Rough figures, taken from calculations and perturbed at random.

The approximate r²SCAN value of the binding energy (positive if they attract) (In_Ga(0) + Si_Ga(+1) → In_Ga–Si_Ga(+1)) for the Si-In pair (Si_Ga–In_Ga) in hexagonal gallium nitride is -0.07 eV.
Estimated segregation energy (from the interior of Si0.75Ge0.25) for Na as an interstitial at the interface of Si0.75Ge0.25 on Si(110) (1.19×10¹⁴ per cm²) (remark: the alloy is an ordered stand-in) (approximate HSE): 0.0 eV.
System: Mo0.25W0.75S2/MoSeTe bilayer; functional: approximate r2SCAN+rVV10 with HSE06 band edges; electron barrier from the lower sheet into the upper: -0.21 eV.
Next is the S-Mg pair (S_O–Mg_Ga) in monoclinic gallium oxide, where approximate PBE0 puts the transition level above valence band (+3/+1) at 2.22 eV.
For the binding energy (positive if they attract) (between neutral defects) for the Sc-Sc pair (Sc_Hf–Sc_Hf) in monoclinic hafnium oxide, the approximate HSE value is 1.0 eV.
Turning to the As-on-Si substitution with 6 Ti and 2 Si neighbours in the film of the a-Ti0.62Si0.38-on-Si contact (site 11, sample 2), the approximate HSE06 + SOC shift of the electron barrier amounts to -0.21 eV.
The value we adopt for the approximate PBE0 transition level above valence band (-1/-2) of Ba on Hf's site next to a vacancy of O in monoclinic HfO2 (P21/c) is 5.31 eV.
In the approximate HSE06 + SOC description of the Sb-on-Si substitution with 1 Ti and 3 Si neighbours in the film of the a-Ti0.50Si0.50-on-Si contact (site 1, sample 10), the segregation energy from the bulk is about -0.67 eV.
We report the approximate PBE0 binding energy (positive if they attract) (Hf_Zr(0) + Si_Zr(-2) → Hf_Zr–Si_Zr(-2)) for the Si-Hf pair (Si_Zr–Hf_Zr) in monoclinic zirconia (P2_1/c) (remark: some electrons of Hf_Zr–Si_Zr(-2) may be the host's own; some electrons of Si_Zr(-2) may be the host's own) as 0.3 eV.
In approximate HSE, the binding energy (positive if they attract) (Cd_Ga(0) + Cd_Ga(0) → Cd_Ga–Cd_Ga(0)) associated with the Cd-Cd pair (Cd_Ga–Cd_Ga) in hexagonal gallium nitride is about 0.42 eV.
Turning to the monoclinic Al2O3 (100)/CaZrO3 (010) heterojunction, the approximate r2SCAN+rVV10 with HSE06 band edges valence offset (film less substrate) amounts to 0.69 eV.
Checked the approximate r2SCAN+rVV10 with HSE06 band edges electron barrier from the lower sheet into the upper for Mo0.5W0.5Te2/MoTe2 bilayer and got -0.2 eV.
In the case of Sr solute in Pd at 400 K, the free energy of segregation to grain boundaries from approximate r²SCAN is about -1.26 eV.
For the BP (110)/TmOI (001) heterojunction (remark: 4f levels left out), the conduction offset (film less substrate) expected from approximate r2SCAN+rVV10 with HSE06 band edges is about -2.1 eV.
For a system consisting of gallium substituted for germanium or silicon at the interface of Si0.5Ge0.5 grown on Si(001) (impurity sheet density 1.69×10¹⁴ cm⁻²) (remark: the alloy is an ordered stand-in), the approximate r²SCAN segregation energy (from the interior of Si0.5Ge0.5) is about -0.01 eV.
